Crystal	Symmetry	Functional	Effective mass of the hole polaron [m_0]
Sr3GeO	#62	ML-r²SCAN+rVV10 and r²SCAN	0.20